# A fitted model's guesses (not simulated directly)

| Compound | Method | Remark | Unrelaxed work of separation [J/m²] |
|---|---|---|---|
| crystalline Au3Ir/a-SiO2 stack | ML-r2SCAN | a learned potential made the glass | 0.21 |